Crystal  Symmetry  Case  Functional  Remark  Result
Li4MgAl4CdS10  P21  -  ML-HSE06  -  predicted band gap 4.60 eV
orthorhombic Mn2ZnGa  Pmmn, orthorhombic  -  ML-r2SCAN  -  shear modulus 53 GPa
triclinic ordered GeTe0.25S0.75  P-1, triclinic  germanium diffusion via vacancies, ion charge: 2, path: the easiest  ML-r²SCAN+rVV10 on a learned potential's paths  -  migration barrier 0.77 eV
Ge8Sb10Se82 glass  -  -  ML-r²SCAN+D3  a learned potential made the glass  formation energy -0.03 eV/atom
hexagonal TaSi2 (10-10) contact on trigonal SrSb2O6 (10-11)  -  -  ML-r²SCAN+rVV10 with HSE06 band edges  this method failed a lab check  electron barrier 0.41 eV
orthorhombic Lu6BiC3Br7Cl4  Pnnn, orthorhombic  temp. 300 K  ML-r²SCAN+rVV10  -  isotopically pure lattice thermal conductivity 0.78 W/(m K)
Cs2Bi2ZnSe5  Pnma  Se vacancy  ML-HSE06  further charges may be stable  transition level above valence band (+1/0) 1.34 eV
C3H10BF4N  P21  -  ML-HSE06  -  predicted band gap 9.15 eV
amorphous Sb21Ge20As15Te36Se8  -  -  ML-r²SCAN+D3  a learned potential made the glass  formation energy 0.03 eV/atom
cubic AuAl2(1 0 0)  Fm-3m, cubic  -  ML-r2SCAN  -  work function 4.49 eV
BePtSe2  Cm  -  ML-r2SCAN  without LO-TO splitting  highest zone-center phonon frequency 525 cm-1
tetragonal SrNa2V4O12  P4/nbm, tetragonal  neutral oxygen-site vacancy (v_O), μ_O at the O-rich limit  ML-r2SCAN  -  formation energy 4.16 eV